ML estimates for materials that may not exist (not simulated directly).

We ran ML-r2SCAN+rVV10 with HSE06 band edges on monolayer Sb2Te3 on Sn(100) (remark: this method failed a lab check) and found that its n-type Schottky barrier is -0.14 eV.

We ran ML-r2SCAN+rVV10 with HSE06 band edges on the Ru(0001)–1L PtS$_{2}$ interface (remark: this method failed a lab check) and found that its n-type Schottky barrier is 1.26 eV.

We ran ML-r2SCAN+rVV10 with HSE06 band edges on monolayer MoSi2N4 on Pt(100) (remark: this method failed a lab check) and found that its n-type Schottky barrier is 1.31 eV.

We ran ML-r2SCAN+rVV10 with HSE06 band edges on monolayer SnSe2 on Pd(110) (remark: this method failed a lab check) and found that its n-type Schottky barrier is 0.18 eV.

We ran ML-r2SCAN+rVV10 with HSE06 band edges on the Sn(101)–1L PdS$_{2}$ interface (remark: this method failed a lab check) and found that its n-type Schottky barrier is 0.49 eV.

When the RhTe$_{2}$–1L MoSi$_{2}$N$_{4}$ interface is calculated with ML-r2SCAN+rVV10 with HSE06 band edges (remark: this method failed a lab check), the n-type Schottky barrier is 1.43 eV.

When the CoSi$_{2}$(111)–1L arsenene interface is calculated with ML-r2SCAN+rVV10 with HSE06 band edges (remark: this method failed a lab check), the n-type Schottky barrier is 0.83 eV.

When the Zn(0001)–1L SnS$_{2}$ interface is calculated with ML-r2SCAN+rVV10 with HSE06 band edges (remark: this method failed a lab check), the n-type Schottky barrier is 0.16 eV.

When the ZrSiS–1L PdS$_{2}$ interface is calculated with ML-r2SCAN+rVV10 with HSE06 band edges (remark: this method failed a lab check), the n-type Schottky barrier is 0.83 eV.

We ran ML-r2SCAN+rVV10 with HSE06 band edges on the Pt(111)–1L arsenene interface (remark: this method failed a lab check) and found that its n-type Schottky barrier is 0.91 eV.

When the Pb(110)–1L MoSi$_{2}$N$_{4}$ interface is calculated with ML-r2SCAN+rVV10 with HSE06 band edges (remark: this method failed a lab check), the n-type Schottky barrier is 0.12 eV.

We ran ML-r2SCAN+rVV10 with HSE06 band edges on the 1T-TaSe$_{2}$–1L BiOCl interface (remark: this method failed a lab check) and found that its n-type Schottky barrier is 0.37 eV.

We ran ML-r2SCAN+rVV10 with HSE06 band edges on monolayer WS2 on VN(100) (remark: this method failed a lab check) and found that its n-type Schottky barrier is 0.30 eV.

We ran ML-r2SCAN+rVV10 with HSE06 band edges on the ZrN(100)–1L h-BN interface (remark: this method failed a lab check) and found that its n-type Schottky barrier is 0.72 eV.

When the Ga(010)–1L GaTe interface is calculated with ML-r2SCAN+rVV10 with HSE06 band edges (remark: this method failed a lab check), the n-type Schottky barrier is 0.66 eV.

When monolayer MoSSe (Se side down) on HfSiS is calculated with ML-r2SCAN+rVV10 with HSE06 band edges (remark: this method failed a lab check), the n-type Schottky barrier is 1.17 eV.

We ran ML-r2SCAN+rVV10 with HSE06 band edges on the IrTe$_{2}$–1L TiS$_{3}$ interface (remark: this method failed a lab check) and found that its n-type Schottky barrier is 0.50 eV.

We ran ML-r2SCAN+rVV10 with HSE06 band edges on monolayer SnSe2 on Rh(111) (remark: this method failed a lab check) and found that its n-type Schottky barrier is 0.12 eV.

When monolayer MoTe2 on Ti2CCl2 is calculated with ML-r2SCAN+rVV10 with HSE06 band edges (remark: this method failed a lab check), the n-type Schottky barrier is 0.96 eV.

When the Ru(10-11)–1L BiOCl interface is calculated with ML-r2SCAN+rVV10 with HSE06 band edges (remark: this method failed a lab check), the n-type Schottky barrier is -0.31 eV.

We ran ML-r2SCAN+rVV10 with HSE06 band edges on the TiC(100)–1L SnO interface (remark: this method failed a lab check) and found that its n-type Schottky barrier is 1.59 eV.

We ran ML-r2SCAN+rVV10 with HSE06 band edges on the RuO$_{2}$(110)–1L MoSe$_{2}$ interface (remark: this method failed a lab check) and found that its n-type Schottky barrier is 1.40 eV.

We ran ML-r2SCAN+rVV10 with HSE06 band edges on monolayer PbI2 on Cu(110) (remark: this method failed a lab check) and found that its n-type Schottky barrier is -0.22 eV.

We ran ML-r2SCAN+rVV10 with HSE06 band edges on the Pd(111)–1L GaSe interface (remark: this method failed a lab check) and found that its n-type Schottky barrier is 1.23 eV.